Estimates, from a fitted model

For each compound: ML-estimated bulk modulus B [GPa]; ML-estimated indentation hardness [GPa]; ML-estimated formation energy [eV/atom]; ML-estimated shear modulus G [GPa]
SrLuNi2H9: 53 3.63 -0.40 37.6
In2HgGeN4: 142 7.7 0.02 62
HoV4O8: 183 11.5 -2.87 76
DyHoLuNi3: 84 3.36 -0.43 32.2
BaPtO3: 90 5.2 -1.79 32.8
TiZr0.03Nb0.97AlC: 169 5.8 -0.68 118
NdFeSbO0.69F0.31: 84 4.70 -1.78 40.4
Tm2H2C: 96 7.0 -0.70 64
BI2Br: 7.2 0.92 -0.26 3.68
Ba3Ca2Si2N6: 86 6.9 -1.20 37.9
Ca6Fe8Ge3Te6S14: 46.7 2.50 -1.01 23.4
Li0.5Na0.5MnInF6: 61 2.17 -2.89 25.0
SnBrO: 26.3 1.71 -1.33 15.3
Mg3O2: 114 6.3 -2.33 72
Sr0.05Ba1.95Nb2O7: 96 6.2 -3.18 54
AlI3O9: 37.1 3.93 -0.88 24.9
CeIn7Cu2: 68 2.43 -0.29 31.4
MgCr2Se4 [Fd-3m]: 74 3.35 -0.92 27.1
Ga0.4851In0.0539Ta3Se4: 97 4.35 -0.80 40.8
HfTiNbFe: 147 6.4 -0.12 45.8
TiZn0.96Ga2.04 [Pm-3m]: 106 2.93 -0.41 72
GaS3: 23.3 2.08 -0.60 15.2
NaI0.06Br0.94O3: 29.3 2.17 -0.70 17.0
CdPb3Sb2O9 [Pm-3m]: 105 4.56 -1.44 46.7
PrSiW: 96 6.7 -0.48 48.7
La3Cu4As4O2: 84 4.00 -1.44 39.4
VS3: 42.7 3.18 -0.83 24.9
Cs0.4K0.6Cl: 17.1 0.138 -2.28 8.5
PbAs2 [Pa-3]: 46.6 2.16 -0.05 21.3
Co0.2Fe0.8Sb2O4F0.49: 55 2.93 -1.55 23.3
FeNb2N4: 229 12.8 -0.80 104
ClTe2: 22.5 0.89 -0.28 11.9